Values estimated by a neural network (not calculations)

When the largely disordered LaAu–a-ZrO2 interface is calculated with ML-r²SCAN (remark: a learned potential made the glass; this method failed a lab check), the effective work function is 3.5 eV.
When the TlW–a-SiO2 interface is calculated with ML-r²SCAN (remark: a learned potential made the glass; this method failed a lab check), the effective work function is 3.8 eV.
We ran ML-r²SCAN on the HfSi3–a-SiO2 interface (remark: a learned potential made the glass; this method failed a lab check) and found that its effective work function is 4.2 eV.
We ran ML-r²SCAN on the PtIr–a-ZrO2 interface (remark: a learned potential made the glass; this method failed a lab check) and found that its effective work function is 5.0 eV.
When crystalline Cr3Hf on amorphous HfO2 is calculated with ML-r²SCAN (remark: a learned potential made the glass; this method failed a lab check), the effective work function is 3.7 eV.
When the crystalline TaAlN2–a-HfSiO4 interface is calculated with ML-r²SCAN (remark: a learned potential made the glass; this method failed a lab check), the effective work function is 4.3 eV.
When the crystalline Hf3TiC4–a-Al2O3 interface, interfacial oxygen 4.5 nm⁻² is calculated with ML-r²SCAN (remark: a learned potential made the glass; this method failed a lab check), the effective work function is 3.6 eV.
When CrPb on amorphous Al2O3 with 4.5 O/nm² between them is calculated with ML-r²SCAN (remark: a learned potential made the glass; this method failed a lab check), the effective work function is 4.7 eV.
When the crystalline Al3SnC4–a-ZrO2 interface, interfacial oxygen 7 nm⁻² is calculated with ML-r²SCAN (remark: a learned potential made the glass; this method failed a lab check), the effective work function is 4.0 eV.
When crystalline W3Os on amorphous Al2O3 is calculated with ML-r²SCAN (remark: a learned potential made the glass; this method failed a lab check), the effective work function is 4.6 eV.
We ran ML-r²SCAN on crystalline Hf3YN4 on amorphous HfO2 with 2 O/nm² between them (remark: a learned potential made the glass; this method failed a lab check) and found that its effective work function is 3.5 eV.
We ran ML-r²SCAN on the Y3Hf–a-ZrO2 interface (remark: a learned potential made the glass; this method failed a lab check) and found that its effective work function is 3.6 eV.
We ran ML-r²SCAN on Sc3Au on amorphous ZrO2 (remark: a learned potential made the glass; this method failed a lab check) and found that its effective work function is 3.6 eV.
When crystalline Ru3Pt on amorphous HfO2 is calculated with ML-r²SCAN (remark: a learned potential made the glass; this method failed a lab check), the effective work function is 4.8 eV.
When the crystalline ZrAlC2–a-HfSiO4 interface is calculated with ML-r²SCAN (remark: a learned potential made the glass; this method failed a lab check), the effective work function is 3.9 eV.
When the largely disordered Al3Hf–a-Al2O3 interface is calculated with ML-r²SCAN (remark: a learned potential made the glass; this method failed a lab check), the effective work function is 3.6 eV.
We ran ML-r²SCAN on the RhTi–a-Al2O3 interface (remark: a learned potential made the glass; this method failed a lab check) and found that its effective work function is 4.0 eV.
When the Ir3Tc–a-ZrO2 interface is calculated with ML-r²SCAN (remark: a learned potential made the glass; this method failed a lab check), the effective work function is 4.7 eV.
We ran ML-r²SCAN on Fe3Cu on amorphous ZrO2 (remark: a learned potential made the glass; this method failed a lab check) and found that its effective work function is 4.2 eV.
When the crystalline PdN–a-HfO2 interface, interfacial oxygen 2 nm⁻² is calculated with ML-r²SCAN (remark: a learned potential made the glass; this method failed a lab check), the effective work function is 5.0 eV.
We ran ML-r²SCAN on the IrMg–a-HfO2 interface (remark: a learned potential made the glass; this method failed a lab check) and found that its effective work function is 3.5 eV.
When the crystalline TiC–a-HfSiO4 interface is calculated with ML-r²SCAN (remark: a learned potential made the glass; this method failed a lab check), the effective work function is 5.0 eV.
When the crystalline Ti3LaN4–a-HfO2 interface is calculated with ML-r²SCAN (remark: a learned potential made the glass; this method failed a lab check), the effective work function is 3.5 eV.
We ran ML-r²SCAN on the crystalline MoZrC2–a-ZrO2 interface (remark: a learned potential made the glass; this method failed a lab check) and found that its effective work function is 4.0 eV.
We ran ML-r²SCAN on the Pt3La–a-HfSiO4 interface (remark: a learned potential made the glass; this method failed a lab check) and found that its effective work function is 4.2 eV.
We ran ML-r²SCAN on the Sr3C–a-HfSiO4 interface (remark: a learned potential made the glass; this method failed a lab check) and found that its effective work function is 3.6 eV.
We ran ML-r²SCAN on Sr3Sc on amorphous SiO2 (remark: a learned potential made the glass; this method failed a lab check) and found that its effective work function is 2.9 eV.
We ran ML-r²SCAN on the Ru3Sr–a-HfO2 interface, interfacial oxygen 7 nm⁻² (remark: a learned potential made the glass; this method failed a lab check) and found that its effective work function is 3.7 eV.
We ran ML-r²SCAN on the ZrSi–a-HfSiO4 interface (remark: a learned potential made the glass; this method failed a lab check) and found that its effective work function is 3.9 eV.
We ran ML-r²SCAN on the crystalline TcMoN2–a-HfSiO4 interface (remark: a learned potential made the glass; this method failed a lab check) and found that its effective work function is 4.3 eV.
When the Nb3Re–a-SiO2 interface is calculated with ML-r²SCAN (remark: a learned potential made the glass; this method failed a lab check), the effective work function is 3.9 eV.
We ran ML-r²SCAN on the crystalline Hf3NbN4–a-Al2O3 interface, interfacial oxygen 4.5 nm⁻² (remark: a learned potential made the glass; this method failed a lab check) and found that its effective work function is 4.5 eV.